Values estimated by a neural network (not simulated directly)

We ran ML-HSE on Al7Zn4Rh9S28 in Im-3m and found that its predicted band gap is 1.9 eV. When Cs2AgI5 in Fmmm is calculated with ML-HSE, the predicted band gap is 1.0 eV. We ran ML-HSE on RbLiThF6 in P-31c and found that its predicted band gap is 9.2 eV. When Ca2VGePt2S8 in Pm is calculated with ML-HSE, the predicted band gap is 1.0 eV. We ran ML-HSE on AgCu2HoSe in P2_1/m (remark: 4f levels left out) and found that its predicted band gap is 0.0 eV. We ran an ML model of an optimally tuned hybrid with spin-orbit coupling on Cs2Hg9F21 in Pmna and found that its predicted band gap is 2.9 eV. We ran ML-HSE on Mg5Se4O in P3m1 and found that its predicted band gap is 2.8 eV. We ran ML-HSE on BaHf(YO3)2 in R-3 and found that its predicted band gap is 5.8 eV. We ran ML-HSE on Cd2HgP2 in I4/mmm and found that its predicted band gap is 0.1 eV. When Cs2KNbS4 in I-42m is calculated with ML-HSE, the predicted band gap is 3.3 eV. When Fe5Te5H14Cl21 in Ama2 is calculated with ML-HSE, the predicted band gap is 2.4 eV. We ran ML-HSE on C4H22F3PrO10 in P-1 (remark: 4f levels left out) and found that its predicted band gap is 7.4 eV. When BaAlBO4 in P2_1/c is calculated with ML-HSE, the predicted band gap is 6.3 eV. When Rb2Y2NpS6 in C2/m is calculated with ML-HSE, the predicted band gap is 3.0 eV. We ran ML-HSE on CaMg3SiN4 in I4_1/a and found that its predicted band gap is 3.7 eV. We ran ML-HSE on LaAc15Cu16O48 in R32 and found that its predicted band gap is 1.4 eV.